Estimates for ideal, clean interfaces

According to surrogate r2SCAN+rVV10, Cmcm Hf3AlN(001) on R-3m RbHoO2(10-14) (remark: this method failed a lab check: work of separation) has a W_sep of 1.67 J/m^2.

At the surrogate r2SCAN+rVV10 level, orthorhombic Mg2SiO4(100) with an orthorhombic SrCaSi(100) overlayer shows a W_sep of 1.4 J/m^2.

At the surrogate r2SCAN+rVV10 level, tetragonal BaMoO4(112) with a tetragonal SnO(001) overlayer shows a W_sep of 0.4 J/m^2.

At the surrogate r2SCAN+rVV10 level, cubic Na2O(110) with a cubic Mg2Si(111) overlayer shows a W_sep of 1.43 J/m^2.